Machine-learning estimates for real and hypothetical materials

Formula; Symmetry; Functional; Refractive index at 589 nm (along c)
C6H4N2O7U; P212121, No. 19; ML-r2SCAN shifted to the HSE06 gap+SOC; 1.77
NaCoO2 (sodium cobalt oxide); R-3m, No. 166; ML-r2SCAN+U shifted to the HSE06 gap; 2.02
V4Sr4O11; P21, No. 4; ML-r2SCAN shifted to the HSE06 gap; 2.60
GaZn2Sb5Cl2O11; P-1, No. 2; ML-r2SCAN shifted to the HSE06 gap; 2.10
SnCu2CaF12; R-3, No. 148; ML-r2SCAN shifted to the HSE06 gap; 1.68
LaCrO4; I4122; ML-r2SCAN+U shifted to the HSE06 gap; 2.42
SrSbO2(PO4); Pbcn; ML-r2SCAN+U shifted to the HSE06 gap; 1.73
Sr21AlAs7ICl16F7; Cc; ML-r2SCAN+rVV10 shifted to the HSE06 gap; 2.18
Si3N4 (silicon nitride); P31c, No. 159; ML-r2SCAN shifted to the HSE06 gap; 1.98
CsClF4; Immm, No. 71; ML-r2SCAN shifted to the HSE06 gap; 1.69
VTiInF6; C2/c, No. 15; ML-r2SCAN+U shifted to the HSE06 gap; 1.63
ThTeSe4; P2/m, No. 10; ML-r2SCAN+rVV10 shifted to the HSE06 gap; 4.04